Estimates for ideal, clean interfaces

Calculations on P4/mmm PdHg(101) on Pbcn W2C(010) with ML-estimated r2SCAN+rVV10 yield a work of separation of 2.99 J/m².

Calculations on a Pm-3m TaIr₃(110)/P-3m1 SiTe₂(01-11) junction with ML-estimated r2SCAN+rVV10 yield a work of separation of 3.66 J/m².

Calculations on Fm-3m ZrB12(111) on P63/mmc WSe2(0001) with ML-estimated r2SCAN+rVV10 (remark: this method failed a lab check: work of separation) yield a work of separation of 0.41 J/m².

With ML-estimated r2SCAN+rVV10, we obtain for a Pm-3m ZrRu(100)/P4₂/mnm SnO₂(110) junction (remark: this method failed a lab check: work of separation) a work of separation of 4.32 J/m².

With ML-estimated r2SCAN+rVV10, we obtain for an I-42d ZnSnP₂(100)/Pm-3m BaSnO₃(100) junction a work of separation of 0.88 J/m².

Calculations on a Pnma Ru₂Si(100)/Fm-3m Ni(100) junction with ML-estimated r2SCAN+rVV10 yield a work of separation of 4.38 J/m².

With ML-estimated r2SCAN+rVV10, we obtain for a Pm-3m TiIr₃(110)/P-4m2 InGaSb₂(100) [zincblende (110)] junction (remark: this method failed a lab check: work of separation) a work of separation of 2.95 J/m².

Calculations on a P4/mmm NbIr(101)/Fm-3m K₂Te(110) junction with ML-estimated r2SCAN+rVV10 (remark: this method failed a lab check: work of separation) yield a work of separation of 1 J/m².

Calculations on a Cmmm Ta₅B₆(111)/F-43m TbNiSb(100) junction with ML-estimated r2SCAN+rVV10 (remark: this method failed a lab check: work of separation) yield a work of separation of 2.95 J/m².

With ML-estimated r2SCAN+rVV10, we obtain for a R-3m CuAlO₂(01-12)/Pm-3m TlBr(100) junction a work of separation of 0.42 J/m².

Calculations on a Pnma NiSi(111)/Fm-3m VH₂(110) junction with ML-estimated r2SCAN+rVV10 yield a work of separation of 2.89 J/m².

Calculations on a Pm-3m FeRh(100)/I4₁md NbP(001) junction with ML-estimated r2SCAN+rVV10 yield a work of separation of 4.48 J/m².

Calculations on a Pm-3m Sc₃InN(100)/Pm-3n V₃Si(100) junction with ML-estimated r2SCAN+rVV10 yield a work of separation of 3.89 J/m².

Calculations on Cmcm ZrSi2(001) on P63/mmc NiAs(10-10) with ML-estimated r2SCAN+rVV10 yield a work of separation of 1.85 J/m².

Calculations on a Pmc2₁ AlInN₂(100) [wurtzite (11-20)]/Fm-3m CaF₂(110) junction with ML-estimated r2SCAN+rVV10 yield a work of separation of 1.23 J/m².

With ML-estimated r2SCAN+rVV10, we obtain for a Pm-3m CoAl(110)/P6₃mc InN(11-20) junction (remark: this method failed a lab check: work of separation) a work of separation of 2.27 J/m².

Calculations on a P6₃mc PbI₂(0001)/Pmc2₁ AlGaN₂(010) [wurtzite (10-10)] junction with ML-estimated r2SCAN+rVV10 yield a work of separation of 0.33 J/m².

With ML-estimated r2SCAN+rVV10, we obtain for a Fm-3m Ca(110)/Im-3m W(100) junction a work of separation of 2.28 J/m².

Calculations on Fm-3m PrH2(111) on C2/m MgMoO4(110) with ML-estimated r2SCAN+rVV10 (remark: this method failed a lab check: work of separation) yield a work of separation of 1.01 J/m².

Calculations on a Fm-3m YN(100)/C2/m Lu₂Si₂O₇(110) junction with ML-estimated r2SCAN+rVV10 yield a work of separation of 1.36 J/m².

Calculations on the interface between In(101) and Y₂Si₂O₇(111) with ML-estimated r2SCAN+rVV10 (remark: this method failed a lab check: a work of adhesion's change between two substrates) yield a work of separation of 0.51 J/m².

With ML-estimated r2SCAN+rVV10, we obtain for an I4/mcm CoSn₂(100)/P6/mmm TiB₂(0001) junction a work of separation of 3.25 J/m².

With ML-estimated r2SCAN+rVV10, we obtain for Pmmn RuB2(100) on R-3m LaCuO2(01-12) (remark: this method failed a lab check: work of separation) a work of separation of 1.78 J/m².

With ML-estimated r2SCAN+rVV10, we obtain for a Pm-3m PrB₆(111)/R-3m B₆P(0001) junction (remark: this method failed a lab check: work of separation) a work of separation of 3 J/m².

Calculations on a Cmcm Nb₂B₃(010)/P2/c InNbO₄(010) junction with ML-estimated r2SCAN+rVV10 (remark: this method failed a lab check: work of separation) yield a work of separation of 2.91 J/m².

With ML-estimated r2SCAN+rVV10, we obtain for a Pnma CaH₂(100)/P4₂/mmc PtS(101) junction a work of separation of 1.9 J/m².

Calculations on a P-6m2 ZrTe(11-20)/Pm-3m Ca₃SnO(110) junction with ML-estimated r2SCAN+rVV10 (remark: this method failed a lab check: work of separation) yield a work of separation of 1.37 J/m².

Calculations on a Fm-3m MgSe(100)/P6₃mc BeO(10-10) junction with ML-estimated r2SCAN+rVV10 yield a work of separation of 0.45 J/m².

With ML-estimated r2SCAN+rVV10, we obtain for a P-3m1 PdTe₂(0001)/I-42d SiO₂(001) junction (remark: this method failed a lab check: work of separation) a work of separation of 0.65 J/m².

Calculations on a Pnma TiSi(110)/P-1 HfZrO₄(001) [baddeleyite (001)] junction with ML-estimated r2SCAN+rVV10 (remark: this method failed a lab check: work of separation) yield a work of separation of 1.67 J/m².

With ML-estimated r2SCAN+rVV10, we obtain for the interface between Al(001) and WB(110) (remark: this method has passed no lab check, and failed one on pairs that react) a work of separation of 2.87 J/m².

Calculations on an Im-3m Ra(110)/Pnma ZrGe(010) junction with ML-estimated r2SCAN+rVV10 yield a work of separation of 1.58 J/m².